crystal  space group  system  theory  remark  result
K3In3Se10  P-1  -  ML-r2SCAN shifted to the HSE06 gap  -  double refraction for 589 nm light 0.48
RhAu$_2$Pt$_3$  P4/mmm  -  ML-DFT (r2SCAN)  -  bulk modulus 212 GPa
Rb$_4$FeMo$_3$F$_{18}$  Pccn  -  ML-r2SCAN+U  -  single-crystal elastic constant C44 12.5 GPa
germanium(IV) selenide  I$\bar{4}$2d  Sb$_{Ge}$ defect  ML-hybrid DFT (HSE06)  further charges may be stable  trap depth E$_c$ − E$_t$ (0/+1) 1.33 eV
Ni$_4$RhIn$_5$  P4/mmm  -  ML-DFT (r2SCAN)  -  reflectance at a wavelength of 550 nm 43.0 %
CrTi$_2$V$_2$O$_8$  Pc  -  ML-DFT (r2SCAN)  -  hole effective mass along c 8.0 m_0
GdBiO$_3$  C2/c  O$_{i}$ defect, under the most favorable growth conditions for the defect  ML-r2SCAN with HSE06 band edges  further charges may be stable  formation energy in the 0 charge state with the Fermi level at the valence band maximum 1.49 eV
Zn$_2$SnGeAs$_4$  I$\bar{4}$  -  ML-r2SCANh, of the electrons alone, at long wavelengths  -  birefringence 0.026
Co$_6$Si$_2$B  P$\bar{6}$2m  -  ML-DFT (r2SCAN)  -  universal anisotropy 0.58
Sr$_2$AlGeP  P2$_1$/m  Pd$_{Al}$ defect  ML-r2SCAN+rVV10 with HSE06 band edges  further charges may be stable  trap depth E$_c$ − E$_t$ (0/+1) 0.42 eV
Ba$_6$TiO$_8$  C2  -  ML-DFT (r2SCAN)  -  vibrational free energy F$_{vib}$ at T = 600 K -135 meV/atom
H2CdGeS4  Pna21  -  ML-DFT (r2SCAN)  -  electronic zero-frequency reflectivity R(0) 0.131
SrIrO$_3$  R$\bar{3}$  -  ML-r2SCAN+U  -  estimated direct-gap volume deformation potential a$_V$ 0.08 eV
Li11Hf24Se36  Pmmm  -  ML-DFT (r2SCAN)  -  V/N 19.8 Å^3/atom
ZrIr4In3  I4/mmm  -  ML-r2SCAN+rVV10  -  cohesive energy 5.93 eV atom⁻¹
Zn$_5$In$_4$Ni$_3$Ag$_3$Rh$_3$  Pmm2  -  ML-DFT (r2SCAN)  -  imaginary dielectric function ε$_2$ (interband only) at 3 eV 10.8
Zn$_5$NiO$_6$  C2/m  at 300 kelvin  ML-r2SCAN+U  -  phononic part of the thermal conductivity 9.3 W/m-K
La$_2$Fe$_3$CoNi$_2$  P$\bar{1}$  -  ML-DFT (r2SCAN)  -  compressional wave velocity 4.23 km s⁻¹
Hg$_{13}$Se$_{10}$S$_3$  P$\bar{3}$m1  -  ML-DFT (r2SCAN)  -  heat of formation with spin-orbit effects included -0.23 eV atom⁻¹
Sc$_7$Se$_3$S$_5$  P6$_3$mc  -  ML-DFT (r2SCAN)  -  resistivity × MFP along the best axis 22.4 ×10⁻¹⁶ Ω m²
Mg$_4$Co$_3$Pd  I4/mmm  -  ML-DFT (r2SCAN)  -  reflectance at a wavelength of 550 nm 61.0 %
Mg$_2$Au$_3$Sn  Fm$\bar{3}$m  -  ML-DFT (r2SCAN)  -  imaginary dielectric function ε$_2$ (interband only) at 0.5 eV 95
Mg3Rh2In2  Cmmm  -  ML-DFT (r2SCAN)  -  resistivity–mean free path product along the worst axis 21.0 ×10⁻¹⁶ Ω m²
C4H10F2FeN2  C2/c  -  ML-r2SCAN+rVV10  -  m$_e$* (DOS) 14.9 m_0